Machine-learning estimates, not calculations

trigonal IrGe₄(0001)/orthorhombic Cu₃Sn(021) stack
functional: ML-r2SCAN+rVV10
work of separation (WoS): 2 J/m²

R-3m Ba2PCl(10-14) on I4/mmm Rb2HgO2(001)
functional: ML-r2SCAN+rVV10
work of separation (WoS): 0.4 J/m²

trigonal TiTe₂(0001)/rhombohedral Y₂C(0001) stack
functional: ML-r2SCAN+rVV10
work of separation (WoS): 2.5 J/m²

P-3m1 Hf2N2S(01-11) on Fd-3m ZnAl2S4(100)
functional: ML-r2SCAN+rVV10
work of separation (WoS): 0.8 J/m²

antiperovskite Ti₃AlN(110)/hexagonal LaSeF(101̄4) stack
functional: ML-r2SCAN+rVV10
remark: this method failed a lab check: work of separation
work of separation (WoS): 2.2 J/m²

fcc Ni(110)/tetragonal YPO₄(110) stack
functional: ML-r2SCAN+rVV10
remark: this method failed a lab check: work of separation
work of separation (WoS): 1 J/m²

P63/mmc Ta2GaC(0001) on Cmc21 ZrGeTe4(010)
functional: ML-r2SCAN+rVV10
remark: this method failed a lab check: work of separation
work of separation (WoS): 2.1 J/m²

orthorhombic SrNbO₃(010)/cubic NdSe(100) stack
functional: ML-r2SCAN+rVV10
work of separation (WoS): 2.4 J/m²

tetragonal Pt₃Ge(211)/orthorhombic AlInN₂(010) [wurtzite (10-10)] stack
functional: ML-r2SCAN+rVV10
remark: this method failed a lab check: work of separation
work of separation (WoS): 2.6 J/m²

rhombohedral NaHF₂(011̄2)/orthorhombic BeSiN₂(010) stack
functional: ML-r2SCAN+rVV10
work of separation (WoS): 1.7 J/m²

Fd-3m YRh2(110) on Pm-3m RuAl(110)
functional: ML-r2SCAN+rVV10
work of separation (WoS): 4 J/m²

P63/mmc Hf2S(0001) on P63/mmc Tm(0001)
functional: ML-r2SCAN+rVV10
work of separation (WoS): 3.4 J/m²

α-ThSiO₄(100)/orthorhombic Si₂CN₄(100) stack
functional: ML-r2SCAN+rVV10
work of separation (WoS): 0.8 J/m²

I4/mcm Ta2Ni(211) on Pnma Cr3C2(001)
functional: ML-r2SCAN+rVV10
work of separation (WoS): 5.5 J/m²

cubic LaPb₃(100)/tetragonal Mo₂B(001) stack
functional: ML-r2SCAN+rVV10
work of separation (WoS): 2.5 J/m²

Pm-3m CsBr(110) on P43212 ZnP2(001)
functional: ML-r2SCAN+rVV10
work of separation (WoS): 0.3 J/m²